Surrogate-model predictions

| Formula | Theory | Remark | Result |
|---|---|---|---|
| cubic SrPd<sub>2</sub>(111) grown on cubic ZrRh<sub>3</sub>(110) | ML-r²SCAN+rVV10 | - | separation work 2.4 J/m2 |
| cubic TmMg(100) grown on α-Li<sub>3</sub>N(10-10) | ML-r²SCAN+rVV10 | this method failed a lab check: work of separation | separation work 1.8 J/m2 |
| cubic MgAl<sub>2</sub>O<sub>4</sub>(110) grown on perovskite NdRhO<sub>3</sub>(001) | ML-r²SCAN+rVV10 | - | separation work 2.6 J/m2 |
| rhombohedral B(01-12) grown on orthorhombic MgSiN<sub>2</sub>(010) | ML-r²SCAN+rVV10 | - | separation work 3.9 J/m2 |
| orthorhombic Y<sub>3</sub>Ge<sub>5</sub>(011) grown on hexagonal Tc(10-10) | ML-r²SCAN+rVV10 | - | separation work 3.4 J/m2 |
| trigonal Ag<sub>2</sub>F(10-10) grown on TiO<sub>2</sub>(101) (P4<sub>2</sub>/mnm) | ML-r²SCAN+rVV10 | this method failed a lab check: work of separation | separation work 1.2 J/m2 |
| cubic TaN(100) grown on β-Mg<sub>2</sub>Si(111) | ML-r²SCAN+rVV10 | this method failed a lab check: work of separation | separation work 1 J/m2 |
| V(110)/SnO<sub>2</sub>(110) interface | ML-r²SCAN+rVV10 | this method failed a lab check: a work of adhesion's change between two substrates | ideal work of separation (W<sub>sep</sub>) 4.6 J/m2 |